| crystal | functional | interface spacing [angstrom] |
|---|---|---|
| V(110)/rock salt-structured HfC(110) | ML-r2SCAN+rVV10 | 1.54 |
| Nb(110)/molybdenum disilicide-structured WSi2(101) | ML-r2SCAN+rVV10 | 1.90 |